Machine-learning estimates, not calculations

ML-estimated HSE06 predicts that the N_i–Cu_i complex in m-HfO2 (remark: shallow levels aren't counted) has a (-2/-4) CTL above the VBM of 5.5 eV. ML-predicted HSE06 predicts that the Cu_i–Nb_Al complex in corundum (Al2O3) (remark: shallow levels aren't counted) has a (+4/+3) CTL above the VBM of 1.93 eV. ML-HSE06 predicts that N on C's site next to Se on Si's site in 4H-SiC (P63mc) (remark: shallow levels aren't counted) has a (+2/+1) CTL above the VBM of 0.91 eV. estimated HSE06 gives the Na_i–Be_i complex in gallium nitride GaN (remark: shallow levels aren't counted) a (+3/+1) CTL above the VBM of 2.89 eV. estimated HSE06 predicts that Na on Si's site next to interstitial H in α-quartz SiO2 (P3221) (remark: shallow levels aren't counted) has a (-1/-2) CTL above the VBM of 3.63 eV.